Estimates, from a fitted model

Columns: ML-estimated band gap [eV]; ML-estimated high-frequency dielectric constant; ML-estimated melting temperature T_m [kelvins]
Se0.95O0.05 | 1.89 8 440
Hg7.1Mn0.4As4Cl6 | 1.83 6.7 603
Rb2Cr2Sr3Ni3O13 | 1.46 4.0 1502
Ag0.85K0.15Bi2Se3Cl | 0.93 13 900
LiGa0.5In0.5Te2 | 1.82 6.4 945
SrMnTi2O6 | 2.13 5.4 1846
Ag2Yb6Sr3Se12S | 1.39 6.9 1558
Cd6AlCs3P6 | 1.40 8 1213
As4Ir3S12 | 1.42 10 1024
NiAsO3 | 3.40 3.9 1386
SnAlSe3 | 1.78 8 1007
MgAg2BF7 | 4.79 2.0 805
Li0.5Zn0.13Ge1.87Ga0.5N3 | 3.45 4.8 1648
Ba2B2PH3F18 | 10.16 1.8 496
Fe3Bi(PbO4)3 | 1.67 6.9 1275
Ni2GeH2O5 | 3.57 3.4 1350
Cu2AgPS4 | 2.44 7.0 1055
PbHg2S3 | 1.74 9 885
Rb6SeI4 | 3.51 2.8 938
Sr2LaIr0.02Ta0.98O6 [Pc, monoclinic] | 3.89 4.1 2531
AgRhSe2F6 | 2.41 3.5 683
CeErSe3 | 1.11 8 1815
CaPd(IO3)4 | 1.94 4.1 766
Na0.6Li2.4FeO3 | 2.60 3.5 1241
Sr2Sc2Se5 [Pbam] | 1.88 6.5 1644
InSb2Se4I | 1.32 12 880
Mg6S5Cl2 | 4.58 4.3 1543
K0.8Fe1.6Se1.9Te0.1 | 0.57 6.6 1095
CuScCl4 | 3.15 3.5 705
ZnNdCsSe3 | 2.52 5.2 1449
Ho0.55Yb0.45VO4 | 3.60 3.9 2061
MnBaGe2O6 | 3.19 3.2 1477